Compound, Space group, Functional, Remark, Result
La3Pt8Tl, R3m, ML-PBEsol, -, estimated band-gap energy 0.00 eV
In0.6875Al0.3125As0.875P0.125/In0.25Ga0.75As on InAs(110), -, ML-HSE06 + SOC, this method failed a lab check, valence band offset (In0.6875Al0.3125As0.875P0.125 relative to In0.25Ga0.75As) -0.31 eV